Surrogate-model predictions

ferroelectric orthorhombic HfO2, C_O-K_Hf complex; ML-HSE06 (remark: shallow levels aren't counted); (+1/-1) level measured from the valence band maximum 3.55 eV
wurtzite ZnO, Sc on the Zn site beside substitutional N on the O sublattice; ML-predicted HSE06; binding energy of the pair in charge state +1 0.07 eV
3C-SiC, Cl on the Si sublattice next to an extra Ni atom between lattice sites; surrogate HSE06; binding energy (attraction positive) for Cl_Si(0) + Ni_i(0) → Cl_Si–Ni_i(0) 1.13 eV
wurtzite GaN, 1NN complex of the Ga monovacancy with substitutional Y on the Ga site; estimated HSE06; binding energy (positive if they attract) (Y_Ga(0) + v_Ga(0) → Y_Ga–v_Ga(0)) 0.57 eV
zinc-blende BAs, C_i interstitial beside N on the As site; ML-predicted HSE06 (remark: shallow levels aren't counted); +1/0 thermodynamic level below the CBM 1.47 eV
Si3N4 (space group P63/m), Cr_i in the +3 charge state, β-phase; ML-predicted r2SCAN; rate-limiting migration barrier 0.51 eV
monoclinic Ga2O3, substitutional Mn on the Ga sublattice next to a V_Ga vacancy; ML-estimated HSE06 (remark: shallow levels aren't counted); energy of the +2/+1 transition above the valence band top 0.98 eV
silicon, vacancy-assisted Li on Si sites (with V_Si) in the +1 charge state; ML-r2SCAN; migration enthalpy 1.4 eV
A-type La2O3, substitutional Ga on the La site adjacent to Y occupying one La site; ML-estimated HSE06; binding energy (positive if they attract) (between neutral defects) 0.15 eV
ZrO2 (space group P42/nmc), Ag(i) [+2], tetragonal; ML-predicted r2SCAN; migration barrier 1.86 eV
2H-WSe2, nearest-neighbor pair of P replacing a W atom and a Fe atom occupying a W site; estimated HSE06; binding energy with the Fermi level at the valence band's top 0.04 eV
HfZrO4 (space group Pc), Ag substituting for Hf next to P at a Zr site, an ordered alloy; ML-HSE06; binding energy associated with Ag_Hf(0) + P_Zr(+1) → Ag_Hf–P_Zr(+1) 0.9 eV
rutile GeO2, Ba_Ge-H_i complex; surrogate HSE06 (remark: shallow levels aren't counted); +2/+1 charge-state transition energy above the VBM 0.22 eV
LaAlO3, Mo interstitial, q = +3, rhombohedral; estimated HSE06; migration enthalpy 2.07 eV
In2O3, interstitial Zr atom [+2], bixbyite; ML-predicted r2SCAN; hopping barrier for long-range diffusion 1.85 eV
wurtzite AlN, complex of Si in place of one Al atom and an Al_i interstitial; ML-HSE06; pair binding energy (Si_Al(-1) + Al_i(-1) → Si_Al–Al_i(-2)) 2.39 eV
zinc-blende GaAs (space group F-43m), first-neighbour pair formed by substitutional W on the Ga site and the Mg-on-Ga substitution; surrogate HSE06; charge-conserving binding energy for Mg_Ga(-1) + W_Ga(0) → Mg_Ga–W_Ga(-1) 0.1 eV
alpha-Al2O3, fluorine interstitial paired with interstitial oxygen; estimated HSE06 (remark: shallow levels aren't counted); transition level above valence band (+2/+1) 0.15 eV
InGaZnO4 (space group P2/m), extra, interstitial Fe atom beside Lu at an In site, an ordered alloy; estimated HSE06 (remark: shallow levels aren't counted); transition level for +4/+3 relative to the VBM 0.05 eV
rock-salt MgO, Te-on-O substitution adjacent to the Ni_i defect; estimated HSE06 (remark: shallow levels aren't counted); +2/+1 ionization level above the VBM 2.42 eV
Si2N2O (space group Cmc21), 1NN complex of Zn on the Si sublattice with a single Ni interstitial; surrogate HSE06 (remark: shallow levels aren't counted); ε(0/-1) above the valence band maximum 1.84 eV
fluorite CeO2, Fe on Ce's site next to La on Ce's site; ML-predicted HSE06 (remark: shallow levels aren't counted); ε(+2/+1) above the valence band maximum 0.43 eV
alpha-quartz SiO2 (space group P3221), first-neighbour pair formed by substitutional Y on the Si site and the Nb-on-Si substitution; ML-predicted HSE06 (remark: shallow levels aren't counted); transition level below conduction band (-1/-2) 0.96 eV
zinc-blende GaSb, +2 state of Si on interstitial sites; ML-predicted r2SCAN; migration barrier 0.87 eV